Output of a DFT surrogate for possibly hypothetical materials (not first-principles results):

formula, space group, system, theory, remark, result
zinc oxide (10-10) contacted by Pt7Cu, -, -, ML-r2SCAN with HSE06 band edges, this method failed a lab check, n-SBH 0.55 eV
TiIn3GeTe5, P2/m, -, ML-r2SCAN+rVV10, -, shear elastic modulus 21.4 GPa
amorphous 56.2Ta2O5-25SiO2-18.8WO3 (mol%), -, -, ML-r2SCAN with HSE06's shift, a learned potential made the glass; this method failed a lab check, predicted Tauc band gap 4.45 eV
Ag host with O solute at T = 800 K, -, -, ML-DFT-r2SCAN, -, GB segregation free energy -0.33 eV
HfPt3 on 3C-SiC(001), -, -, ML-r2SCAN with HSE06 band edges, this method failed a lab check, n-SBH 0.70 eV
KMg2F5, Cmcm, -, ML-DFT-r2SCAN, -, "isotopically pure average lattice thermal conductivity at 300 K (r2SCAN, BTE) 3.20 W/(m K)"
Ba3PO, P2_1/m, -, ML-r2SCAN+rVV10, -, predicted VBM–CBM gap 0.00 eV
C10H12Br2O2, R-3, -, ML-DFT-HSE06, -, predicted VBM–CBM gap 4.57 eV
CuZn2GaTe4, Pc, -, ML-DFT-r2SCAN, without LO-TO splitting, ω_max(Γ) 210 cm⁻¹
tantalum(110)/rock-salt niobium nitride (100) stack, -, -, ML-r2SCAN+rVV10, this method failed a lab check, interfacial work of separation 3.64 J/m2
NaSbS2, R-3m, -, ML-DFT-HSE06, -, ion-clamped dielectric constant 8.4
orthorhombic Cu8SiSe6, -, As incorporated on the Se sublattice (As_Se), ML-DFT-HSE06, further charges may be stable, donor level (+/0) above E_v 0.01 eV
rhodium ditelluride–1L-SnSe interface, -, -, ML-r2SCAN+rVV10 with HSE06 band edges, this method failed a lab check, n-SBH 1.31 eV
CuRhSnS4, P4_122, missing S atom (v_S), ML-DFT-HSE06, further charges may be stable, donor level (+/0) above E_v 0.66 eV
Pb5Ti6GeO18, P4mm, -, ML-DFT-r2SCAN, -, predicted VBM–CBM gap 1.92 eV
"R-3m Sr2NI(11-20) on R-3m CaBr2(0001), fit 2", -, -, ML-r2SCAN+rVV10 with HSE06 band edges, -, valence band lineup (film measured from the substrate) 4.06 eV